Estimated by a model fitted to DFT

monoclinic HfO2 [P21/c], tantalum substituting for hafnium next to a lithium atom at an interstitial site
functional: estimated HSE06
remark: shallow levels aren't counted
transition level above valence band (+1/0): 4.78 eV

corundum (Al2O3), Lu_Al-Ti_Al pair
functional: surrogate HSE06
remark: shallow levels aren't counted
thermodynamic +1/0 level above the valence band: 4.11 eV

CuAu-I ordered InGaAs2, nearest-neighbor pair of a Zr_In substitution and Cu on the In site, an ordered alloy
functional: surrogate HSE06
remark: shallow levels aren't counted
transition level above valence band (0/-1): 0.07 eV

orthorhombic Si2N2O, P_Si-C_i pair
functional: estimated HSE06
remark: shallow levels aren't counted
thermodynamic 0/-1 level above the valence band: 3.32 eV

hexagonal La2O3 [P-3m1], F on O's site next to interstitial Cu
functional: ML-estimated HSE06
remark: shallow levels aren't counted
transition level above valence band (0/-2): 4.87 eV

cubic Sc2O3 [Ia-3], Zn_Sc-H_i complex
functional: surrogate HSE06
remark: shallow levels aren't counted
+2/+1 thermodynamic level (from VBM): 0.41 eV

beta-gallium oxide [#12], complex of a vanadium interstitial defect and lanthanum on the gallium site
functional: ML-predicted HSE06 hybrid DFT
remark: shallow levels aren't counted
transition level ε(0/+1) measured from the VBM: 3.92 eV

monoclinic ZrO2, F_O-Mo_Zr pair
functional: ML-HSE06
remark: shallow levels aren't counted
+2/+1 charge-state transition energy above the VBM: 3 eV

tetragonal rutile SnO2, Se replacing an O atom next to interstitial H
functional: ML-estimated HSE06
remark: shallow levels aren't counted
+3/+1 thermodynamic level (from VBM): 0.67 eV

α-quartz SiO2, substitutional tellurium on the oxygen sublattice paired with an oxygen atom at an interstitial site
functional: estimated HSE06
remark: shallow levels aren't counted
ε(-1/-2) referenced to the valence band edge: 5.27 eV

rhombohedral LaAlO3 [R-3c], Na_La substitutional defect and one Ti atom in place of a host La atom side by side
functional: ML-predicted HSE06
remark: shallow levels aren't counted
-1/-2 level, VBM-referenced: 3.52 eV

beta-Si3N4, Ga on the N sublattice as a nearest neighbour of the La-on-Si substitution
functional: estimated HSE06
remark: shallow levels aren't counted
transition level above valence band (+1/0): 2.34 eV

silicon, Ni_i defect next to one Cr atom in an interstitial position
functional: surrogate HSE06
remark: shallow levels aren't counted
+1/0 ionization level above the VBM: 1.06 eV

rutile GeO2, Li_Ge substitutional defect immediately neighbouring interstitial Ni
functional: estimated HSE06
remark: shallow levels aren't counted
ε(+2/+1) − E_V: 0.06 eV

wurtzite AlN [P63mc], nearest-neighbor pair of a Sr atom occupying an Al site and Lu on the Al site
functional: surrogate HSE06
remark: shallow levels aren't counted
0/-1 charge-state transition energy above the VBM: 1.27 eV

2H-WSe2 [P63/mmc], Ti on W's site next to interstitial Se
functional: ML-HSE06
remark: shallow levels aren't counted
0/-1 charge-state transition energy above the VBM: 0.29 eV

c-indium oxide, interstitial vanadium atom complexed with S substituting for O
functional: ML-predicted HSE06
remark: shallow levels aren't counted
transition level (+5/+3) above E_v: 0.86 eV

alpha-GaN, As at a Ga site paired with a Mn_Ga substitution
functional: ML-predicted HSE06
remark: shallow levels aren't counted
ε(+2/+1) above the valence band maximum: 0.74 eV

germanium, extra Li atom between lattice sites next to As at a site normally held by Ge
functional: ML-estimated HSE06
remark: shallow levels aren't counted
location of ε(+2/0) above the valence band edge: 0.56 eV

zircon, ZrSiO4, Ag replacing a Zr atom next to a Hf_Zr substitution
functional: estimated HSE06
remark: shallow levels aren't counted
energy of the +1/0 transition above the valence band top: 0.22 eV

4H-SiC, nearest-neighbour pair of Ti occupying one Si site and Na at an interstitial site
functional: ML-estimated HSE06
remark: shallow levels aren't counted
thermodynamic charge transition level (+1/0) from the valence band: 2.44 eV

bulk hexagonal BN, W-on-B substitution in the first coordination shell of the P_N substitutional defect
functional: ML-HSE06
remark: shallow levels aren't counted
0/-1 charge-state transition energy above the VBM: 4.04 eV

rutile TiO2 [P42/mnm], Cl atom at an interstitial site beside N at an O site
functional: ML-predicted HSE06
remark: shallow levels aren't counted
transition level for +4/0 relative to the VBM: 1.53 eV

Hf0.5Zr0.5O2 in hafnia's polar orthorhombic form, with Hf and Zr in alternate (001) planes, complex of C at an O site and Cu in place of one Hf atom
functional: estimated HSE06
remark: shallow levels aren't counted
transition level above valence band (+1/0): 3.51 eV